Machine-learning estimates, not calculations

- ZrO2 [P42/nmc], Sb migration by the interstitial mechanism, tetragonal, charge +5: estimated HSE06 migration barrier 2.98 eV
- orthorhombic disilicon dinitride oxide [Cmc2₁, no. 36], F diffusing interstitially, singly positive: estimated r²SCAN migration barrier 1.27 eV
- zinc-blende gallium antimonide [F4̄3m, no. 216], Br diffusing interstitially, singly positive: ML-predicted r²SCAN migration barrier 1.09 eV